Estimated by a model fitted to DFT

Within ML-estimated HSE06, a K–vacancy defect pair (K_i–V_Zr) in monoclinic ZrO2 (P21/c) is found to have an E_bind (V_Zr[0] + K_i[+] ⇌ (V_Zr-K_i)[+], energy cost of separating the pair) of 1.8 eV.
Within estimated HSE06, a Zn–Ga defect pair (Zn_C–Ga_C) in diamond (C) is found to have an E_bind (Fermi energy at the conduction band edge, energy cost of separating the pair) of -3 eV.
Within ML-HSE06, a Ti–Ta defect pair (Ti_Ca–Ta_Ca) in fluorite CaF2 is found to have an E_bind (Ta_Ca[2+] + Ti_Ca[+] ⇌ (Ta_Ca-Ti_Ca)[3+], energy cost of separating the pair) of -0.18 eV.
Within ML-HSE06, a N–Be defect pair (N_O–Be_Hf) in ordered Hf0.5Zr0.5O2 (Pc) (ordered alloy) is found to have an E_bind (Be_Hf[0] + N_O[3+] ⇌ (Be_Hf-N_O)[3+], energy cost of separating the pair) of 4.66 eV.
Within ML-predicted HSE06, a Fe–vacancy defect pair (Fe_i–V_O) in cuprite (Cu2O) is found to have an E_bind (neutral pair from neutral constituents, energy cost of separating the pair) of 0.42 eV.
Within ML-estimated HSE06, La on Ge's site next to a vacancy of O in rutile GeO2 (P42/mnm) is found to have an E_bind (La_Ge[-] + V_O[0] ⇌ (La_Ge-V_O)[-], energy cost of separating the pair) of 1.08 eV.
Within surrogate HSE06, a Li–P defect pair (Li_i–P_In) in c-In2O3 is found to have an E_bind (neutral pair from neutral constituents, energy cost of separating the pair) of 0.6 eV.
Vanadium at an interstitial site paired with Ti replacing Si in 4H-SiC was studied in ML-estimated HSE06, where its E_bind (Ti_Si[0] + vanadium_i[2+] ⇌ (Ti_Si-vanadium_i)[2+], energy cost of separating the pair) equals 0.62 eV.
Ba on Hf's site next to interstitial K in monoclinic HfO2 (P21/c) was studied in ML-HSE06, where its E_bind (Ba_Hf[2-] + K_i[+] ⇌ (Ba_Hf-K_i)[-], energy cost of separating the pair) equals 0.78 eV.
Within estimated HSE06, an O–Al defect pair (O_Si–Al_Ge) in zinc-blende Si0.5Ge0.5 (ordered alloy) is found to have an E_bind (neutral pair from neutral constituents, energy cost of separating the pair) of 1.79 eV.
A vacancy–Nb defect pair (V_O–Nb_Si) in alpha-quartz SiO2 was studied in ML-predicted HSE06, where its E_bind (neutral pair from neutral constituents, energy cost of separating the pair) equals 1.08 eV.
Within ML-estimated HSE06, a Sc–Fe defect pair (Sc_Sr–Fe_Ti) in tetragonal SrTiO3 is found to have an E_bind (Fermi energy at mid-gap, energy cost of separating the pair) of 0 eV.
A vacancy–Li defect pair (V_Be–Li_Be) in alpha-BeO was studied in ML-estimated HSE06, where its E_bind (Li_Be[-] + V_Be[-] ⇌ (Li_Be-V_Be)[2-], energy cost of separating the pair) equals -0.15 eV.
Within ML-HSE06, a Pt–Cl defect pair (Pt_Si–Cl_Si) in Si is found to have an E_bind (Cl_Si[0] + Pt_Si[-] ⇌ (Cl_Si-Pt_Si)[-], energy cost of separating the pair) of 1.91 eV.
A Ni–Mg defect pair (Ni_i–Mg_Al) in theta-Al2O3 (C2/m) was studied in ML-estimated HSE06, where its E_bind (Mg_Al[-] + Ni_i[2+] ⇌ (Mg_Al-Ni_i)[+], energy cost of separating the pair) equals 1.47 eV.
A W–Re defect pair (W_Mo–Re_Mo) in molybdenite (MoS2) (P63/mmc) was studied in surrogate HSE06, where its E_bind (Re_Mo[0] + W_Mo[0] ⇌ (Re_Mo-W_Mo)[0], energy cost of separating the pair) equals -0.17 eV.
Within ML-predicted HSE06, a Ti–Ba defect pair (Ti_In–Ba_Zn) in InGaZnO4 (P2/m) (ordered alloy) is found to have an E_bind (Ba_Zn[+] + Ti_In[+] ⇌ (Ba_Zn-Ti_In)[2+], energy cost of separating the pair) of 0.06 eV.
A Zn–Cu defect pair (Zn_Ge–Cu_Ge) in Ge was studied in estimated HSE06, where its E_bind (Cu_Ge[-] + Zn_Ge[2-] ⇌ (Cu_Ge-Zn_Ge)[3-], energy cost of separating the pair) equals -0.03 eV.
Within surrogate HSE06, a C–B defect pair (C_O–B_La) in rhombohedral LaAlO3 is found to have an E_bind (B_La[2-] + C_O[2-] ⇌ (B_La-C_O)[4-], energy cost of separating the pair) of 0.79 eV.
Within ML-HSE06, a P–Mg defect pair (P_Zn–Mg_Zn) in ZnO is found to have an E_bind (Mg_Zn[0] + P_Zn[3+] ⇌ (Mg_Zn-P_Zn)[3+], energy cost of separating the pair) of 0.04 eV.
A Li–Fe defect pair (Li_i–Fe_B) in h-BN (P63/mmc) was studied in ML-HSE06, where its E_bind (neutral pair from neutral constituents, energy cost of separating the pair) equals 3.96 eV.
Within ML-HSE06, a vacancy–Ni defect pair (V_Se–Ni_Zn) in ZnSe is found to have an E_bind (neutral pair from neutral constituents, energy cost of separating the pair) of 0.89 eV.
As on Ti's site next to S on O's site in anatase TiO2 (I41/amd) was studied in ML-HSE06, where its E_bind (neutral pair from neutral constituents, energy cost of separating the pair) equals 0.57 eV.
Within ML-estimated HSE06, a Ta–P defect pair (Ta_In–P_In) in InP is found to have an E_bind (P_In[2+] + Ta_In[2+] ⇌ (P_In-Ta_In)[4+], energy cost of separating the pair) of -1.09 eV.